Estimates for ideal, clean interfaces

When RuO2(110) grown on ScB2(10-11) is calculated with ML-r²SCAN+rVV10, the work of interfacial separation is 3.36 J/m^2.

When Cu(110) grown on Lu(10-11) is calculated with ML-r²SCAN+rVV10, the work of interfacial separation is 3.46 J/m^2.

When SiS2(100) grown on ZnPdF6(01-12) is calculated with ML-r²SCAN+rVV10, the work of interfacial separation is 0.2 J/m^2.

We ran ML-r²SCAN+rVV10 on Im-3m Nb(100) on Pm-3m ZrRh3(111) and found that its work of interfacial separation is 4.44 J/m^2.

When TiN(100) grown on YPt3(100) is calculated with ML-r²SCAN+rVV10, the work of interfacial separation is 3.06 J/m^2.

When Pm-3m Ti3AlN(110) on P42/mnm Ti2N(110) is calculated with ML-r²SCAN+rVV10, the work of interfacial separation is 4.5 J/m^2.

We ran ML-r²SCAN+rVV10 on R-3c Al2O3(01-12) on Fm-3m PbTe(111) and found that its work of interfacial separation is 0.47 J/m^2.

We ran ML-r²SCAN+rVV10 on a Co(0001)/N-terminated Ta2N(0001) stack (remark: this method has passed no lab check, and failed one on pairs that react) and found that its work of separation (WoS) is 2.94 J/m^2.

We ran ML-r²SCAN+rVV10 on I4/mmm Y2BiO2(103) on P63/mcm Zr5Si3(10-11) and found that its work of interfacial separation is 2.03 J/m^2.

When Mo(111) grown on Yb(100) is calculated with ML-r²SCAN+rVV10, the work of interfacial separation is 2.68 J/m^2.

When LiBr(100) grown on Bi2GeO5(110) is calculated with ML-r²SCAN+rVV10, the work of interfacial separation is 0.32 J/m^2.

We ran ML-r²SCAN+rVV10 on YZn(110) grown on Ca3VN3(100) (remark: this method failed a lab check: work of separation) and found that its work of interfacial separation is 1.21 J/m^2.